Estimates for ideal, clean interfaces

film of CuS(0001) [P63/mmc] on Ru7B3(0001) [P63mc] | ML-estimated r2SCAN+rVV10 | work of separation 3.25 J/m²
film of Fe(111) [Im-3m] on NaHoS2(0001) [R-3m] | ML-estimated r2SCAN+rVV10 (remark: this method failed a lab check: work of separation) | work of separation 1.17 J/m²
film of ScSe(100) [Fm-3m] on Tl2PtCl6(110) [Fm-3m] | ML-estimated r2SCAN+rVV10 (remark: this method failed a lab check: work of separation) | work of separation 1.13 J/m²
P6/mmm LaZn5(11-21) on Pm-3m Ca3SnO(100) | ML-estimated r2SCAN+rVV10 (remark: this method failed a lab check: work of separation) | work of separation 1.15 J/m²
SiO2(0001) (quartz structure) covered by Ce(111) | ML-estimated r2SCAN+rVV10 (remark: this method failed a lab check: a work of adhesion's change between two substrates) | work of separation 0.42 J/m²
film of HfMo2(100) [Fd-3m] on NiSb(10-10) [P63/mmc] | ML-estimated r2SCAN+rVV10 | work of separation 3.78 J/m²
film of Li(100) [Im-3m] on LaZn5(11-21) [P6/mmm] | ML-estimated r2SCAN+rVV10 | work of separation 1.65 J/m²
film of MoSi2(101) [I4/mmm] on SrCl2(111) [Fm-3m] | ML-estimated r2SCAN+rVV10 (remark: this method failed a lab check: work of separation) | work of separation 0.29 J/m²
film of Cu6Sn5(100) [C2/c] on ZnSe(110) [F-43m] | ML-estimated r2SCAN+rVV10 (remark: this method failed a lab check: work of separation) | work of separation 0.67 J/m²
film of Pb(100) [Fm-3m] on RuGe(110) [P213] | ML-estimated r2SCAN+rVV10 (remark: this method failed a lab check: work of separation) | work of separation 1.62 J/m²
Fd-3m PrPt2(100) on P6222 TaGe2(10-11) | ML-estimated r2SCAN+rVV10 | work of separation 3.07 J/m²
film of YH2(111) [Fm-3m] on CdZnTe2(112) [P-4m2] [zincblende (110)] | ML-estimated r2SCAN+rVV10 (remark: this method failed a lab check: work of separation) | work of separation 0.98 J/m²